Estimates for ideal, clean interfaces

film of Li2O (111) (Fm-3m) on InVO4 (010) (Cmcm)
functional: ML-predicted r2SCAN+rVV10
work of separation: 0.57 J/m²

I41/amd WB(001) on P63mc ZnO(10-10)
functional: ML-predicted r2SCAN+rVV10
remark: this method failed a lab check: work of separation
work of separation: 1.8 J/m²